Machine-learning estimates

Ga₃Mo₄O₁₆F in P1̄, Nb_Mo | ML-HSE06 (remark: further charges may be stable) | (0/1-) thermodynamic transition level above the valence band edge: 1.43 eV
distrontium silicate (Sr₂SiO₄) in P2₁/c, Li_Sr | ML-DD-RSH-CAM (remark: further charges may be stable) | (0/1-) thermodynamic transition level above the valence band edge: 2.30 eV
CaBeSn₂Se₄ (calcium beryllium tin selenide) in P2/m, V_Ca | ML-HSE06 (remark: further charges may be stable) | (0/1-) thermodynamic transition level above the valence band edge: 0.00 eV
PdGeS₃ in C2/m, B_Ge | ML-r2SCAN+rVV10 with HSE06 band edges (remark: further charges may be stable) | (0/1-) thermodynamic transition level above the valence band edge: 0.60 eV
Hf₃TiO₈ (hafnium titanium oxide) in P1̄, Hᵢ | ML-HSE06 (remark: further charges may be stable) | (0/1-) thermodynamic transition level above the valence band edge: 4.28 eV
Cs2SrCaAs2 in P-4m2, Se on As's site | ML-r2SCAN+rVV10 with HSE06 band edges (remark: further charges may be stable) | (0/1-) thermodynamic transition level above the valence band edge: 2.16 eV
sodium monophosphide (NaP) in P2₁2₁2₁, Se_P | ML-HSE06 (remark: further charges may be stable) | (0/1-) thermodynamic transition level above the valence band edge: 1.05 eV
SrMg₂N₂ (strontium magnesium nitride) in P3̄m1, Nᵢ | ML-HSE06 (remark: further charges may be stable) | (0/1-) thermodynamic transition level above the valence band edge: 1.84 eV
MgSiO3 in Pbca, N on O's site | ML-HSE06 (remark: further charges may be stable) | (0/1-) thermodynamic transition level above the valence band edge: 2.75 eV
InTaTe₄ (indium tantalum telluride) in P2/c, N_Te | ML-HSE06 (remark: further charges may be stable) | (0/1-) thermodynamic transition level above the valence band edge: 0.05 eV
gallium monophosphide (GaP) in P6₃mc, V_P | ML-r2SCAN (remark: further charges may be stable) | (0/1-) thermodynamic transition level above the valence band edge: 1.09 eV
Ba₃Zn₃Si₃As₂₀ in C2/c, Si_As | ML-r2SCAN with HSE06 band edges (remark: further charges may be stable) | (0/1-) thermodynamic transition level above the valence band edge: 0.07 eV